Rough figures, taken from calculations and perturbed at random.

As for diffusion of zirconium-site manganese via zirconium vacancies in rock-salt zirconium nitride (remark: The lowest form has the vacancy as far from the guest as the definition allows, so they may repel, and be kept together only by the definition), the Em (3D) with approximate r2SCAN comes out at 3.92 eV.
The segregation energy per point defect obtained with approximate LDA (Quantum ESPRESSO, on a learned potential's structure) for the S-doped Mo Σ5(310) GB (interstitial site 3) is about -2.86 eV.
The value we adopt for the approximate r2SCAN intergranular segregation free energy of Si in Ru at 400 K is about -0.66 eV.
When a missing oxygen atom paired with a missing oxygen atom in ordered Hf0.5Zr0.5O2 (Pc, compositionally ordered alloy) is treated with approximate HSE06, the (-4/-2) level relative to the valence band maximum is 4.90 eV.
The short answer is that the approximate HSE06 migration energy (Em) parallel to [0 0 1] for interstitial platinum (Pt_{i}) diffusion in zircon-type ZrSiO4 (q = +2) is 1.45 eV.
Result for substitutional As on Ge or Si sites at the Si0.75Ge0.25/Si(110) interface (incorporated dose: 1.19x10^14 at/cm2) (remark: the alloy is an ordered stand-in), approximate HSE06 level, dopant energy difference (Si0.75Ge0.25 interior minus Si interior): 0.0 eV.
Our approximate HSE06 estimate of the Em in the (0 0 1) plane for interstitial calcium (Ca_{i}) diffusion in ordered zinc-blende In0.5Ga0.5As (q = +2) is about 1.55 eV.
In approximate r2SCAN, the binding energy (isolated defects minus complex) for B_{Si}[-1] + O_{i}[-2] -> (B_{Si}-O_{i})[-3] associated with oxygen at an interstitial site paired with a boron-on-silicon substitution in β-silicon nitride (remark: the host may rearrange around B_Si–O_i(-3); B_Si–O_i can rearrange into a lower defect; the host may rearrange around O_i(-2)) is about 0.0 eV.
Next is PtTeS/SnS2 bilayer (remark: this method failed a lab check: barrier for holes), where approximate r2SCAN+rVV10 with HSE06 band edges puts the valence band lineup (SnS2 measured from PtTeS) at about -0.98 eV.
Note that the approximate r2SCAN+rVV10 interface separation energy for Nb2GaC(0001) (P6_3/mmc) on InSe(0001) (P-6m2) (remark: this method failed a lab check: work of separation) is about 1.9 J m-2.
If approximate HSE06 is used for the oxygen self-interstitial paired with an arsenic-on-silicon substitution in alpha-quartz silica (P3_221) (remark: the host may rearrange around As_Si–O_i(-3); As_Si–O_i(-3) may not be converged), the resulting (-3/-1) level's depth below the conduction band minimum is 1.1 eV.
Note on N on O's site next to N on O's site in β-Ga2O3 (C2/m): (+2/+3) level relative to the valence band maximum with approximate PBE0 is about 1.9 eV.
With the approximate r2SCAN+rVV10 with HSE06 band edges functional, the electron barrier height for Im-3m V(100) on Fd-3m C(111) (remark: this method failed a lab check: a barrier's change between two metals on one substrate) works out to 3.71 eV.
